Estimates, from a fitted model

Columns: ML-estimated band gap [electronvolts]; ML-estimated Debye temperature [K]; ML-estimated formation enthalpy [eV/atom]
Sr₁.₃₉Ca₀.₆₁CdWO₆: 3.5 378 -2.63
La₃InGe₀.₄₂₅Si₀.₀₇₅S₇: 2.6 275 -1.85
RbTiPS₅: 1.7 246 -1.06
Cs₂YBr₅: 5.4 126 -2.21
SrLi2SiSe4: 3.3 249 -1.39
NdAu2BrO4: 1.8 243 -1.37
Ga0.9V4Sb0.1Se8: 0.16 285 -0.85
Al0.97Ga0.03P: 2.5 526 -0.80
SeO: 3.1 189 -0.55
Sr3As6C2O20: 5.1 358 -1.95
HoTe2PS2: 1.6 191 -0.91
Ba2MgSO6: 5.7 439 -2.76
Ba₁.₉Eu₀.₁LiOsO₆: 0.9 323 -2.30
Ca2Mn2FeTe5Se2: 0.44 186 -0.85
Li₆Zn₁₀Te₁₁Se₂: 2.4 217 -0.78
LaAgHf0.9Zr0.1Se4: 1.3 197 -1.49
Sn₀.₂₁Ge₀.₇₉S: 1.4 252 -0.39
BaSn₂F₈: 4.8 242 -3.00
orthorhombic SrTb₂Se₄ (Pnma, no. 62): 2.2 229 -2.20
SnBi₀.₆Sb₁.₄Te₄: 0.28 163 -0.23
Y₄In₀.₂Ga₀.₈SbS₉: 2.1 299 -1.75
InSb₀.₈₉P₀.₁₁: 0.20 210 -0.16
P₃Ru: 0.75 571 -0.58
RbCo₃Cu₂O₇: 0.9 360 -1.22